- tungsten(111)–1L titanium trisulfide interface: ML-r2SCAN+rVV10 with HSE06 band edges (remark: this method failed a lab check) n-type Schottky barrier height 0.06 eV
- rhombohedral Co1 Ge1 In2 O6 [R3]: ML-r2SCAN+U estimated VBM–CBM gap 1.73 eV
- trigonal Ga2 Mg2 Yb1 [P-3m1]: ML-DFT (r2SCAN) estimated VBM–CBM gap 0.00 eV
- orthorhombic Bi2 O12 W3 [Pca2_1], (010) slab: ML-RPBE RPBE adsorption energy of S 1.31 eV
- copper gallium sulfide (110) with a lithium orthoniobate (110) overlayer: ML-r2SCAN+rVV10 (remark: this method failed a lab check) work of separation 0.66 J/m^2
- tetragonal Pd7 Pt1 Sb16 Sr8 [P4/nmm], Pd_Sb + Sb_Pd antisite pair, charge: 0: ML-r2SCAN+rVV10 energy required to interchange two atoms on nearby lattice sites 1.36 eV
- orthorhombic F2 Se1 [P2_12_12_1]: ML-hybrid DFT (HSE06) static ε_r 6.22
- a-S-Ge-Te (33 at.% Ge and 33 at.% Te, balance S): ML-DFT (r2SCAN) (remark: a learned potential made the glass) static relative permittivity 13.3
- junction between Al0.5625Ga0.4375As0.4375Sb0.5625 and In0.6875Ga0.3125As0.6875Sb0.3125, coherently strained to (001)-oriented GaAs0.5Sb0.5: ML-HSE06+SOC (remark: this method failed a lab check) barrier height for holes going from Al0.5625Ga0.4375As0.4375Sb0.5625 to In0.6875Ga0.3125As0.6875Sb0.3125 -0.25 eV
- Zr5Si3 on boron arsenide (001): ML-DFT (r2SCAN) interfacial energy 0.61 J/m^2
- orthorhombic Cs4 In5 P8 Ta1 [I222]: ML-hybrid DFT (HSE06) estimated VBM–CBM gap 1.93 eV
- orthorhombic Pd1 Sr1 [Cmcm]: ML-DFT (r2SCAN) E_form -0.60 eV per atom
- monoclinic Ga2 Ir5 Sc4 [P2/m]: ML-DFT (r2SCAN) compression modulus 162 GPa
- amorphous Ni-Si alloy (29 at.% Si, balance Ni): ML-DFT (r2SCAN) (remark: a learned potential made the glass; the modulus is about 15% above a fully relaxed glass's) Young's modulus (Y) 132 GPa
- junction between Ge0.25Si0.75 and Ge0.875Si0.125, coherently strained to (001)-oriented Ge0.9Sn0.1: ML-HSE06+SOC (remark: this method failed a lab check) barrier height for holes going from Si0.75Ge0.25 to Si0.125Ge0.875 -0.30 eV
- cobalt disilicide (110)–1L bismuth oxybromide interface: ML-r2SCAN+rVV10 with HSE06 band edges (remark: this method failed a lab check) n-type Schottky barrier height -0.16 eV
- orthorhombic Cu3 Fe4 Ge4 La2 Si9 [Pmmm]: ML-DFT (r2SCAN) G-modulus 85 GPa
- Rb5LiSmSb2P [P3m1]: ML-hybrid DFT (HSE06) (remark: 4f levels left out) estimated VBM–CBM gap 1.23 eV
- niobium(110)/tungsten trioxide (001) Schottky contact: ML-r2SCAN+rVV10 with HSE06 band edges (remark: this method failed a lab check) n-type Schottky barrier height -0.98 eV
- amorphous zirconium lanthanum yttrium oxide (Zr0.72La0.2Y0.08O1.86): ML-r2SCAN with HSE06's shift (remark: a learned potential made the glass; this method failed a lab check) estimated Tauc-plot optical bandgap 5.18 eV
- tetragonal Ca3 Sr4 Zr1 [P4/mmm], (100) slab: ML-DFT (r2SCAN) γ_surf 0.49 J/m^2
- a-Se-Y-S (27 at.% Y and 10 at.% S, balance Se): ML-r2SCAN+rVV10 (remark: a learned potential made the glass) density ρ 4.92 g/cm^3
- strontium(0001)/tellurium trioxide (11-20) Schottky contact: ML-r2SCAN+rVV10 with HSE06 band edges (remark: this method failed a lab check) n-type Schottky barrier height -0.32 eV
- rhombohedral copper aluminum oxide (01-12)/gallium arsenide (110): ML-r2SCAN+rVV10 with HSE06 band edges barrier height for holes going from CuAlO2 to GaAs -1.08 eV
- tetragonal silicon dioxide [I-42d], H at an interstitial site: ML-hybrid DFT (HSE06) (remark: further charges may be stable) charge-state transition level (0/−) referenced to the VBM 5.35 eV
- cubic As4 K1 Li1 Na2 Si8 [Fm-3m]: ML-DFT (r2SCAN) compression modulus 49.8 GPa
- junction between β-Al1.5In0.25Ga0.25O3 and β-Al0.25In0.25Ga1.5O3, coherently strained to (−201)-oriented β-Al1.25In0.5Ga0.25O3: an ML model of a dielectric-dependent hybrid+SOC (remark: this method failed a lab check) barrier height for electrons going from β-Al1.5In0.25Ga0.25O3 to β-Al0.25In0.25Ga1.5O3 -0.85 eV
- triclinic Au1 F6 Pt1 [P-1]: ML-DFT (r2SCAN) hole effective mass 6.0 mₑ
- AlNbMoO7 [Pna21]: ML-r2SCAN+rVV10 estimated VBM–CBM gap 2.59 eV
- a-ITZO (In:Zn:Sn = 52:24:24): ML-DFT (r2SCAN) (remark: a learned potential made the glass) static relative permittivity 15.5
- orthorhombic In2 Sb1 Te8 Ti4 [Immm]: ML-r2SCAN+rVV10 estimated VBM–CBM gap 0.00 eV
- tetragonal P2 S6 Zr1 [P4_2/m], Au incorporated on the S sublattice, under the most favorable growth conditions for the defect: ML-r2SCAN with HSE06 band edges (remark: further charges may be stable) formation energy ΔE_f with the Fermi level at the center of the bandgap 1.47 eV